Machine-learning estimates, not calculations

KZnF3 (110) on an InGaAs2 (001) [zincblende (100)] substrate by ML-r²SCAN+rVV10 => work of separation W_sep 0.5 J m⁻²
Bi2Sn2O7 (110) on a rhombohedral LaAlO3 (10-14) substrate by ML-r²SCAN+rVV10 => work of separation W_sep 1.29 J m⁻²
Tb (0001) on a Co2AlSi2 (01-11) substrate by ML-r²SCAN+rVV10 => work of separation W_sep 3.38 J m⁻²
P21/c Pt5Se4(001) on Pmmm KAuO2(011) by ML-r²SCAN+rVV10 (remark: this method failed a lab check: work of separation) => work of separation W_sep 0.72 J m⁻²
BeTe (110) on a ZnCr2O4 (110) substrate by ML-r²SCAN+rVV10 => work of separation W_sep 1.7 J m⁻²
Fm-3m CoSi2(110) on Pmc21 AlInN2(100) [wurtzite (11-20)] by ML-r²SCAN+rVV10 (remark: this method failed a lab check: work of separation) => work of separation W_sep 2.29 J m⁻²
FeNi3 (100) on a Pt2Si (101) substrate by ML-r²SCAN+rVV10 => work of separation W_sep 3.37 J m⁻²
Ni3Se2 (01-12) on a Cd (10-10) substrate by ML-r²SCAN+rVV10 => work of separation W_sep 1.09 J m⁻²
HgF2 (110) on a NaScO2 (10-14) substrate by ML-r²SCAN+rVV10 => work of separation W_sep 1.2 J m⁻²
monoclinic HfO2 (11-1) on a BiF3 (010) substrate by ML-r²SCAN+rVV10 => work of separation W_sep 1.38 J m⁻²
SrSn (010) on a Li3PO4 (100) substrate by ML-r²SCAN+rVV10 (remark: this method failed a lab check: work of separation) => work of separation W_sep 0.74 J m⁻²
Ni3P (100) on a TaNi2 (112) substrate by ML-r²SCAN+rVV10 => work of separation W_sep 4.91 J m⁻²
P4/mbm Mo3B2(201) on Im-3m V(100) by ML-r²SCAN+rVV10 => work of separation W_sep 4.73 J m⁻²
orthorhombic perovskite-structured NaTaO3 (120)/Y (0001) interface by ML-r²SCAN+rVV10 (remark: this method failed a lab check: a work of adhesion's change between two substrates) => work of separation W_sep 2.02 J m⁻²
VIr3 (100) on a Gd2BiO2 (101) substrate by ML-r²SCAN+rVV10 => work of separation W_sep 2.68 J m⁻²
Bi2Te2Se (0001) on a Dy2O2Te (101) substrate by ML-r²SCAN+rVV10 => work of separation W_sep 0.39 J m⁻²
hexagonal Co (10-11) on a CaCrO4 (101) substrate by ML-r²SCAN+rVV10 (remark: this method failed a lab check: work of separation) => work of separation W_sep 1.66 J m⁻²
P-3m1 Co2AlSi2(11-20) on Pm-3m Na3OCl(100) by ML-r²SCAN+rVV10 (remark: this method failed a lab check: work of separation) => work of separation W_sep 1.37 J m⁻²
BN (110) (zinc blende type)/Ce (111) interface by ML-r²SCAN+rVV10 (remark: this method failed its lab check) => work of separation W_sep 1.96 J m⁻²
CuTe (001) on a ZrPtGe (100) substrate by ML-r²SCAN+rVV10 => work of separation W_sep 2.25 J m⁻²
SiSe2 (010) on a CsF (100) substrate by ML-r²SCAN+rVV10 => work of separation W_sep 0.17 J m⁻²
ZrTe2 (0001) on a Fe3Al (100) substrate by ML-r²SCAN+rVV10 => work of separation W_sep 1.4 J m⁻²
P63/mmc Zr(0001) on Im-3m V(111) by ML-r²SCAN+rVV10 => work of separation W_sep 4.07 J m⁻²
Pm-3n W(100) on Fm-3m LiCl(100) by ML-r²SCAN+rVV10 (remark: this method failed a lab check: work of separation) => work of separation W_sep 0.92 J m⁻²